formula, symmetry, theory, Im ε_inter at ħω = 0.5 eV
Mn1 P2 Sn1, P4/mmm, ML-r2SCAN, 45
As1 Hf1 Te1, Immm, ML-r2SCAN, 33
In2 N1 Pd7, P-4m2, ML-r2SCAN, 64
Au4 Sn5 Zn2, C2/m, ML-r2SCAN, 134
Cu1 Er2 Ga1 Sn6 Y2, P-1, ML-r2SCAN, 68
Pt6 Si1 Zn1, I-42m, ML-r2SCAN, 68
Ag2 Ni1 Sn1, P4/mmm, ML-r2SCAN, 39
B4 Hf2 P1 Ta1 V9, P4mm, ML-r2SCAN, 72
Cu8 Ga1 Pt2, P-6, ML-r2SCAN, 102
Ca4 Hf1 Rh1 Ru1 Sn2, Fm-3m, ML-r2SCAN, 28
Ti4V6WC3N8, P4/mmm, ML-r2SCAN, 86
Au5 Ge2 La1, Immm, ML-r2SCAN, 54
Au1 Ca6 Zn2, P-3m1, ML-r2SCAN, 82
Cu6 Ge4 In3 Si1, Pm, ML-r2SCAN, 113
Cd1 Mg1 Rh1, P21/c, ML-r2SCAN, 58
Al1 Cu1 Ga1 Sr1, R3m, ML-r2SCAN, 27